# Surrogate-model predictions for possibly hypothetical materials

orthorhombic Ag<sub>2</sub>PdGeS<sub>4</sub> (space group Pbcn) by ML-r2SCAN → m<sub>h</sub> 1.11 m_0
trigonal Rb<sub>3</sub>CaSn<sub>2</sub>Cl<sub>9</sub> (space group P-3m1) by ML-r2SCAN+rVV10 → m<sub>h</sub> 0.76 m_0
Na2Pd(SO3)2 (space group C2/m) by ML-r2SCAN → m<sub>h</sub> 5.2 m_0
Be4B6O12Se (space group Cmcm) by ML-r2SCAN → m<sub>h</sub> 3.09 m_0
monoclinic YCuSnSe<sub>3</sub> (space group P2<sub>1</sub>/m) by ML-r2SCAN+rVV10 → m<sub>h</sub> 1.02 m_0
cubic ordered Hg<sub>0.75</sub>Cd<sub>0.25</sub>F<sub>2</sub> (space group Pm-3m) by ML-r2SCAN → m<sub>h</sub> 3.9 m_0
Ba2CaTh2ZrP6 (space group C2/c) by ML-r2SCAN → m<sub>h</sub> 0.60 m_0
BaNd2BeO5 (space group P21/c) by ML-r2SCAN → m<sub>h</sub> 2.66 m_0
triclinic C<sub>12</sub>H<sub>12</sub>N<sub>2</sub>O<sub>8</sub>U (space group P-1) by ML-r2SCAN+rVV10 → m<sub>h</sub> 11.0 m_0
Gd7InO12 (space group I212121) by ML-r2SCAN → m<sub>h</sub> 6.2 m_0
BiSbSe3 (space group P21/c) by ML-r2SCAN, without spin-orbit coupling, averaged at 300 K, over all directions → average hole effective mass 0.79 m_0
tetragonal FrRa<sub>2</sub>Nb<sub>3</sub>O<sub>10</sub> (space group P4/mmm) by ML-r2SCAN → m<sub>h</sub> 2.66 m_0
Tl3MoO3N (space group Pmn21) by ML-r2SCAN → m<sub>h</sub> 1.24 m_0
monoclinic LaMn<sub>6</sub>InSn<sub>3</sub>Se<sub>12</sub> (space group Pm) by ML-r2SCAN+rVV10 → m<sub>h</sub> 0.94 m_0
monoclinic CsZnH<sub>3</sub> (space group C2/m) by ML-r2SCAN → m<sub>h</sub> 1.75 m_0
triclinic CsPdIO<sub>6</sub> (space group P-1) by ML-r2SCAN → m<sub>h</sub> 8.4 m_0
monoclinic VIn<sub>2</sub>MoF<sub>12</sub> (space group P2<sub>1</sub>) by ML-r2SCAN+rVV10 → m<sub>h</sub> 15.9 m_0
triclinic Sr<sub>4</sub>YIn<sub>2</sub>F<sub>17</sub> (space group P1) by ML-r2SCAN → m<sub>h</sub> 20.6 m_0
monoclinic SrNbO(AsO<sub>4</sub>) (space group C2/c) by ML-r2SCAN+U → m<sub>h</sub> 1.29 m_0
Sr3Ac2UN6 (space group C2/m) by ML-r2SCAN → m<sub>h</sub> 1.20 m_0
monoclinic LiAsSe<sub>2</sub> (space group Pm) by ML-r2SCAN+rVV10 → m<sub>h</sub> 0.55 m_0
tetragonal FrLiMnS<sub>2</sub> (space group I-4m2) by ML-r2SCAN+rVV10 → m<sub>h</sub> 2.66 m_0
MgMnScO4 (space group C2/c) by ML-r2SCAN+U → m<sub>h</sub> 4.1 m_0
monoclinic Sr<sub>6</sub>Cu<sub>3</sub>Mo<sub>2</sub>WO<sub>18</sub> (space group Cc) by ML-r2SCAN → m<sub>h</sub> 3.5 m_0
tetragonal InSbS<sub>4</sub> (space group I-4) by ML-r2SCAN+rVV10 → m<sub>h</sub> 1.46 m_0
Pb2InTaS6 (space group P21/c) by ML-r2SCAN+rVV10 → m<sub>h</sub> 0.99 m_0
hexagonal SrYGe<sub>4</sub>N<sub>7</sub> (space group P6<sub>3</sub>mc) by ML-r2SCAN → m<sub>h</sub> 2.18 m_0
Lu2Sn2O7 (space group C2/m) by ML-r2SCAN → m<sub>h</sub> 2.98 m_0
Cs2Pb(OH)6 (space group R-3) by ML-r2SCAN → m<sub>h</sub> 7.4 m_0
monoclinic C<sub>12</sub>H<sub>14</sub>N<sub>6</sub>O (space group Cc) by ML-r2SCAN+rVV10 → m<sub>h</sub> 9.8 m_0
orthorhombic TlMgCl<sub>3</sub> (space group Pnma) by an ML model of a calculation of effective masses (r2SCAN on HSE06's structure, without spin-orbit coupling) → average hole effective mass 1.43 m_0
monoclinic SrNi(PO<sub>4</sub>)<sub>2</sub> (space group C2/m) by ML-r2SCAN+U → m<sub>h</sub> 2.85 m_0